Properties predicted by machine learning for known or invented materials:

Task: estimate the ML-DD-RSH-CAM result for Mg<sub>Y</sub> in OS<sub>2</sub>Y<sub>2</sub> (P2<sub>1</sub>/c, #14) (remark: further charges may be stable).
Answer: trap level E<sub>t</sub> − E<sub>v</sub> (0/-) 0.54 eV

Q: What does ML-r²SCAN give for C<sub>2</sub>TiU<sub>2</sub> (Pm, #6)?
A: The predicted electronic band gap is 0.00 eV.

Task: estimate the ML-r2SCAN with HSE06 band edges result for H<sub>i</sub> in AlCuS<sub>4</sub>Zn<sub>2</sub> (I-42m, #121) (in the growth environment that most promotes this defect) (remark: further charges may be stable).
Answer: formation energy with the Fermi level at midgap 2.06 eV

Q: What does ML-r2SCAN with HSE06 band edges give for Rh<sub>3</sub>Te<sub>2</sub>/Ge(111) (remark: this method failed a lab check)?
A: The electron injection barrier is 0.67 eV.

Q: What does ML-r2SCAN+rVV10 give for Fe(110) bonded to Al-terminated Nb<sub>2</sub>AlC(0001) (remark: this method failed a lab check)?
A: The work of separation W<sub>sep</sub> is 4.08 J/m².

Task: estimate the ML-r²SCAN result for the (103) face of C<sub>2</sub>NiPa (P4/nmm, #129).
Answer: surface energy σ 1.71 J/m²

Task: estimate the ML-r2SCAN+rVV10 result for a Ruddlesden-Popper Ba<sub>2</sub>ZrS<sub>4</sub>(001)/cubic BeSe(100) junction (remark: this method failed a lab check).
Answer: work of separation W<sub>sep</sub> 0.87 J/m²

Task: estimate the ML-r2SCAN with HSE06 band edges result for Ta<sub>i</sub> in BiO<sub>19</sub>Ta<sub>7</sub> (P-6c2, #188) (in the growth environment that most promotes this defect) (remark: further charges may be stable).
Answer: formation energy with the Fermi level at midgap -0.45 eV

Q: What does ML-HSE give for Sn on Ba's site in Ba5SnS6 (C2/m) (remark: further charges may be stable)?
A: The trap level E<sub>t</sub> − E<sub>v</sub> (+/0) is 0.72 eV.

Task: estimate the ML-r²SCAN result for Al<sub>7</sub>CaGa<sub>8</sub>Nb<sub>7</sub>Rh (R-3m, #166).
Answer: predicted electronic band gap 0.00 eV

Task: estimate the ML-r2SCAN+rVV10 result for bilayer PbCr2Se4 (remark: this method failed a lab check).
Answer: ideal work of separation 0.404 J/m²

Task: estimate the ML-r2SCAN+rVV10 result for the (101) face of CaIrY<sub>3</sub> (P2<sub>1</sub>/m, #11).
Answer: surface energy σ 0.91 J/m²

Task: estimate the ML-r²SCAN result for AgSb<sub>3</sub>Zn<sub>8</sub> (Fmmm, #69).
Answer: plasma energy 4.01 eV

Task: estimate the ML-DD-RSH-CAM result for Ru<sub>O</sub> in BaGeO<sub>6</sub>Te (P312, #149) (remark: further charges may be stable).
Answer: trap level E<sub>t</sub> − E<sub>v</sub> (0/-) 5.59 eV

Q: What does ML-HSE06+SOC give for the junction between GaAs<sub>1−x</sub>Sb<sub>x</sub> (x = 0.5625) and In<sub>0.9375</sub>Ga<sub>0.0625</sub>As<sub>0.3125</sub>P<sub>0.6875</sub> on AlAs<sub>0.25</sub>Sb<sub>0.75</sub>(001) (remark: this method failed a lab check)?
A: The valence-band edge of GaAs<sub>0.4375</sub>Sb<sub>0.5625</sub> above that of In<sub>0.9375</sub>Ga<sub>0.0625</sub>As<sub>0.3125</sub>P<sub>0.6875</sub> is 0.62 eV.

Q: What does ML-r²SCAN give for Ba8Mg (I4/mmm)?
A: The plasma energy is 1.65 eV.

Task: estimate the ML-r²SCAN result for the (110) surface of K2MoO4 (I-43m).
Answer: surface energy σ 0.29 J/m²

Task: estimate the ML-RPBE result for the (111) surface of Mg2Pd3Zn (P4/mmm).
Answer: *OH adsorption energy ΔE from RPBE -0.58 eV

Q: What does ML-r²SCAN give for the (001) face of F<sub>2</sub>Nb<sub>4</sub>O<sub>12</sub>Sr<sub>3</sub> (C2/c, #15)?
A: The surface energy σ is 0.84 J/m².

Q: What does ML-r2SCAN+rVV10 give for Ge3MoSe6 (P2/c)?
A: The shear modulus is 16.6 GPa.

Task: estimate the ML-r²SCAN result for CoMnSiTi (F-43m, #216).
Answer: shear modulus 155 GPa

Q: What does ML-r2SCAN+rVV10 give for two-layer CoS (remark: this method failed a lab check)?
A: The ideal work of separation is 0.412 J/m².

Task: estimate the ML-r2SCAN+rVV10 with HSE06 band edges result for an orthorhombic Fe<sub>3</sub>C(011) contact on tetragonal MgAs<sub>4</sub>(100) (remark: this method failed a lab check).
Answer: electron injection barrier 0.88 eV

Q: What does ML-r2SCAN+rVV10 with HSE06 band edges give for the β-BaCu<sub>4</sub>S<sub>3</sub>(010)/cubic CdS(110) interface?
A: The valence-band edge of BaCu<sub>4</sub>S<sub>3</sub> above that of CdS is 1.53 eV.

Task: estimate the ML-r²SCAN result for a neutral Te vacancy in PdAsTe (P213) (Te-rich).
Answer: ΔE<sub>f</sub> 1.50 eV

Q: What does ML-r²SCAN give for Ca12Sb3AsP12 (P4/mbm)?
A: The clamped-ion dielectric permittivity ε(∞) is 9.9.

Task: estimate the ML-GGA-PBEsol result for the (111) face of BC<sub>3</sub>Lu<sub>3</sub> (Cmcm, #63).
Answer: E<sub>vac</sub> − E<sub>F</sub> 3.01 eV

Q: What does ML-r²SCAN give for Al<sub>4</sub>Ca<sub>4</sub>In<sub>7</sub>Tl (Pnma, #62)?
A: The predicted electronic band gap is 0.00 eV.

Q: What does ML-HSE06+SOC give for the junction between InAs and Zn<sub>0.5625</sub>Mg<sub>0.4375</sub>S<sub>0.75</sub>Te<sub>0.25</sub> on Ge(110) (remark: this method failed a lab check)?
A: The conduction-band edge of Zn<sub>0.5625</sub>Mg<sub>0.4375</sub>S<sub>0.75</sub>Te<sub>0.25</sub> above that of InAs is 0.94 eV.

Task: estimate the ML-r²SCAN result for HgSc2S4 (Cmcm).
Answer: predicted electronic band gap 1.18 eV

Q: What does ML-r2SCAN+rVV10 give for a dilute Pt solute in Bi (C2/m)?
A: The heat of solution with respect to the pure elemental solute is 0.30 eV.

Q: What does ML-r2SCAN+U and HSE06 give for BMnO<sub>5</sub>V (P-1, #2)?
A: The ε<sub>s</sub> is 13.2.